Predictions of a model fitted to DFT for known or invented materials (not simulated directly)

formula  functional  remark  conduction band discontinuity ΔEc (positive if higher in the insulator) [eV]
amorphous Ti0.9Tb0.1O1.95 on GaN  ML-r2SCAN with hybrid band edges  a learned potential made the glass; this method failed a lab check; 4f levels left out  0.7
a-Ta₀.₇Al₀.₃O₂.₂/Si gate stack  ML-r2SCAN with hybrid band edges  a learned potential made the glass; this method failed a lab check  0.8
a-Zr₀.₉Sc₀.₁O₁.₆₇N₀.₁₉/GaN gate stack  ML-r2SCAN with hybrid band edges  a learned potential made the glass; this method failed a lab check  1.1
a-Zr₀.₉Hf₀.₁O₂/InAs gate stack  ML-r2SCAN with hybrid band edges  a learned potential made the glass; this method failed a lab check  2.9
a-Sm₀.₈Y₀.₂O₁.₅/1L MoS₂ gate stack  ML-r2SCAN with hybrid band edges  a learned potential made the glass; this method failed a lab check; 4f levels left out  3.3
a-Hf₀.₈Mg₀.₂O₁.₈/4H-SiC gate stack  ML-r2SCAN with hybrid band edges  a learned potential made the glass; this method failed a lab check  0.9
a-B₀.₆Si₀.₄O₁.₇/SiGe₃ gate stack  ML-r2SCAN with hybrid band edges  a learned potential made the glass; this method failed a lab check  4.4
a-Zr₀.₈Sn₀.₂O₂/4H-SiC gate stack  ML-r2SCAN with hybrid band edges  a learned potential made the glass; this method failed a lab check  0.0
a-Pr₀.₆Hf₀.₄O₁.₇/1L MoTe₂ gate stack  ML-r2SCAN with hybrid band edges  a learned potential made the glass; this method failed a lab check; 4f levels left out  2.9
a-Sc₀.₉Y₀.₁O₁.₅/Ge gate stack  ML-r2SCAN with hybrid band edges  a learned potential made the glass; this method failed a lab check  2.6
a-Tb₀.₇Ti₀.₃ON₀.₄₃/4H-SiC gate stack  ML-r2SCAN with hybrid band edges  a learned potential made the glass; this method failed a lab check; 4f levels left out  -0.3
a-AlO₁.₂₉N₀.₁₄/GaSb gate stack  ML-r2SCAN with hybrid band edges  a learned potential made the glass; this method failed a lab check  2.2